Approximate values from a learned model for known or invented materials (not simulated directly).

Calculations on Fe (110) in contact with RuB2 (210) with ML-r2SCAN+rVV10 (remark: this method failed a lab check) yield a contact angle of 62 °.
With ML-r2SCAN+rVV10, we obtain for Bi (0001) in contact with TaN-terminated Ta2N (11−21) (remark: this method failed a lab check) a contact angle of 0 °.
With ML-r2SCAN+rVV10, we obtain for Os (0001) in contact with ScPO4 (100) (remark: this method failed a lab check) a contact angle of 140 °.
Calculations on Au (001) in contact with TaC (110) with ML-r2SCAN+rVV10 (remark: this method failed a lab check) yield a contact angle of 0 °.
Calculations on K (110) in contact with B-terminated ReB2 (0001) with ML-r2SCAN+rVV10 (remark: this method failed a lab check) yield a contact angle of 1 °.
With ML-r2SCAN+rVV10, we obtain for Sb (0001) in contact with YAlO3 (100) (remark: this method failed a lab check) a contact angle of 67 °.
With ML-r2SCAN+rVV10, we obtain for Sb (0001) in contact with Al-terminated V2AlC (0001) (remark: this method failed a lab check) a contact angle of 0 °.
With ML-r2SCAN+rVV10, we obtain for Nb (110) in contact with HfC (110) (remark: this method failed a lab check) a contact angle of 16 °.
With ML-r2SCAN+rVV10, we obtain for Ta (110) in contact with Nb2C (01−12) (remark: this method failed a lab check) a contact angle of 64 °.
Calculations on CuZn (110) in contact with TaN-terminated Ta2N (10−11) with ML-r2SCAN+rVV10 (remark: this method failed a lab check) yield a contact angle of 63 °.
With ML-r2SCAN+rVV10, we obtain for Re (0001) in contact with LaB6 (111) (remark: this method failed a lab check) a contact angle of 95 °.
Calculations on Cu (001) in contact with YB2 (10−11) with ML-r2SCAN+rVV10 (remark: this method failed a lab check) yield a contact angle of 66 °.